Machine-learning estimates, not calculations

Task: estimate the surrogate HSE06 result for the Se_O-Te_O pair in A-La2O3.
Answer: association energy for Se_O(0) + Te_O(+2) → Se_O–Te_O(+2) 1.13 eV

Task: estimate the ML-HSE06 result for Zr substituting for Sn paired with a vacancy on the O sublattice at nearest-neighbour distance in alpha-SnO.
Answer: binding energy associated with Zr_Sn(0) + v_O(0) → Zr_Sn–v_O(0) -0.11 eV

Q: What does ML-HSE06 give for substitutional Br on the S sublattice next to substitutional Sc on the W sublattice in 2H-WS2?
A: The neutral binding energy is 2.32 eV.

Q: What does ML-HSE06 give for F on O's site next to F on O's site in tetragonal SrTiO3?
A: The binding energy (positive if they attract) (F_O(+1) + F_O(+1) → F_O–F_O(+2)) is -0.15 eV.

Q: What does ML-estimated HSE06 give for a complex of the Cd-on-Zr substitution and one O atom in place of a host Zr atom at nearest-neighbour separation in Hf0.5Zr0.5O2 in hafnia's polar orthorhombic form, with Hf and Zr in alternate (001) planes?
A: The binding energy of the pair in charge state 0 is 1.19 eV.

Task: estimate the surrogate HSE06 result for a Ga_Mg substitution next to scandium on the magnesium site in B1 MgO.
Answer: binding energy (positive if they attract) (Ga_Mg(-1) + Sc_Mg(+1) → Ga_Mg–Sc_Mg(0)) 0.68 eV

Q: What does surrogate HSE06 give for F on O's site next to interstitial Li in monoclinic HfO2?
A: The complex binding energy with E_F at mid-gap is -0.19 eV.

Q: What does surrogate HSE06 give for Ca substituting for Cd and substitutional Ba on the Cd site on neighbouring sites in zinc-blende CdTe (F-43m)?
A: The binding energy (positive if they attract) (between neutral defects) is 0 eV.

Q: What does estimated HSE06 give for S on Ge's site next to Te on Ge's site in diamond-cubic Ge (Fd-3m)?
A: The defect-pair binding energy for S_Ge(0) + Te_Ge(+2) + 2 e⁻ → S_Ge–Te_Ge(0) is 1.67 eV.

Q: What does ML-HSE06 give for the In_Al-Y_Al pair in wurtzite AlN (P63mc)?
A: The binding energy in the neutral charge state is -0.09 eV.

Q: What does ML-HSE06 give for a complex of Sr substituting for Ga and the Si_Ga substitutional defect at nearest-neighbour separation in beta-Ga2O3 (C2/m)?
A: The binding energy (positive if they attract) (Si_Ga(+1) + Sr_Ga(-1) → Si_Ga–Sr_Ga(0)) is 0.56 eV.

Task: estimate the surrogate HSE06 result for C on N's site next to C on N's site in β-Si3N4 (P63/m).
Answer: E_B (neutral) 0.83 eV